Machine-learning estimates, not calculations

ML-HSE06 predicts that a single O vacancy with Si at a site normally held by In as its nearest neighbour in InGaZnO4 in P2/m (an ordered alloy) has a binding energy with the Fermi level at mid-gap of 0.07 eV.

surrogate HSE06 predicts that Mn on B's site next to S on N's site in h-BN in P63/mmc has a binding energy of the pair in charge state +1 of 0.82 eV.

estimated HSE06 gives the first-neighbour pair formed by a vacancy on the Zr sublattice and Sc occupying one Zr site in monoclinic ZrO2 in P21/c an energy released by the reaction Sc_Zr(-1) + v_Zr(0) → Sc_Zr–v_Zr(-1) of 0.22 eV.

ML-predicted HSE06 predicts that the As_Hf-Cu_Hf complex in baddeleyite-type HfO2 has a complex binding energy, As_Hf(+1) + Cu_Hf(0) → As_Hf–Cu_Hf(+1) of 0.65 eV.